Within an ML model of a learned potential, amorphous Ge15Ga6Se67Te12 is found to have a density of 4.34 g/cm³. two-layer Ta₂PdTe₆ was studied in ML-r2SCAN+rVV10 (remark: this method failed a lab check), where its work of separation equals 0.352 J/m². CsH₂TeF₅ (P2₁) was studied in ML-DFT-HSE06, where its predicted band gap equals 6.41 eV. Within ML-DFT-r2SCAN, intermetallic Cu₂₅Al₇ (Fm3̄m) is found to have a shear modulus of 47.4 GPa. Within ML-r2SCAN+U, chromium hafnium oxide (CrHf₆O₁₂) (P1̄) is found to have a mean electron mass of 5.6 m_e. Cs3CuTi2O6 (P1) was studied in ML-DFT-r2SCAN, where its shear modulus equals 11.6 GPa. a Ba₃Ta/HfSiO₄ stack, interfacial oxygen 4.5 nm⁻² was studied in ML-DFT-r2SCAN (remark: a learned potential made the glass; this method failed a lab check), where its effective work function equals 3.54 eV. cadmium in aluminum at 400 K was studied in ML-DFT-r2SCAN, where its free energy of segregation to grain boundaries equals -0.40 eV.